Estimates, from a fitted model

For each compound: ML-estimated forbidden gap [eV]; ML-estimated bulk modulus [gigapascals]
Cs4Hf3Te14 is 1.01, 22
SnBrCl is 3.53, 23
Ba2.97Ca0.03Tb2O5Cl2 is 4.86, 71
NO11Se2Y3 is 4.19, 90
Er2CdP2S9 is 2.79, 43
Nb3.6Fe0.4O5 is 0.27, 200
GdYO3 is 5.80, 140
KP4Ir2O16 is 1.38, 43
SrZn0.85Fe0.15O2 is 2.90, 110
Ge0.35TePb0.65 is 0.42, 36
Sn0.16Ge0.84Se is 1.04, 34
Sn2GdS1.7Se0.3I3 is 1.71, 27
Mn0.66Zn0.34SiN2 [Pna21] is 3.63, 190
Sr3Al2Pd2N2O5 is 1.39, 140
NaAgC2F8 is 4.68, 22
TaNbCu6S8 is 2.54, 46